* As1 Ba1 F1 Mg1 in P4/nmm: ML-DFT-r2SCAN high-frequency relative permittivity 5.5
* Bi2 La6 Pt1(30-32) surface in P-62m: ML-DFT-r2SCAN ΔE_H* (r2SCAN) -1.1 eV
* As4 Cs3 Fr3 K2 Sn1 in R-3m: ML-r²SCAN+rVV10 conduction-band effective mass 0.21 m₀
* Bi3 La6 Sb2 Te1 in C2/m: ML-r²SCAN+rVV10 shear modulus G 32 GPa
* Ag8 Al1 Ga7 O16 in P1, 300 K: ML-DFT-r2SCAN isotopically pure κ_ph 0.8 W/mK
* PdGa contact on 6H-SiC(0001): ML-DFT-r2SCAN interfacial energy σ 1.8 J/m2
* Au1 P1 S2(0001) surface in R-3m: ML-DFT-r2SCAN surface energy γ 0.1 J/m2
* PbTiO3/KNb0.25Ta0.75O3 grown on NaSbO3(001): an ML model of a dielectric-dependent hybrid + spin-orbit coupling (remark: this method failed a lab check) CBO (KTa0.75Nb0.25O3 − PbTiO3) -0.2 eV
* amorphous Si18Ge4Se63S15: ML-r²SCAN+D3 (remark: a learned potential made the glass) energy of formation (E_form) -0.3 eV per atom
* Na1 O6 Ru1 Si2 in P21/c: ML-r²SCAN+U bulk elastic modulus 119 GPa
* Ca1 O12 Si4 Sr3 in Imm2: ML-PBE0 high-frequency relative permittivity 2.6
* Y2GeCTe2 in P-3m1, (01-12) surface: ML-DFT-r2SCAN surface energy γ 0.3 J/m2
* Se3 V4 in R-3m: ML-DFT-r2SCAN room-temperature resistivity 102 μΩ-cm
* Hf1 N1 O1 S1 Y1(01-11) surface in P3m1: ML-DFT-r2SCAN ionisation energy 5.2 eV
* Pnma GdAlO3(100) on Pm-3m BaNbO3(100): ML-r²SCAN+rVV10 (remark: this method failed a lab check) interface separation energy 2.1 J/m2
* F4 Hg1 Pd1 in Cmc21: ML-r²SCAN+rVV10 E_f -1.5 eV per atom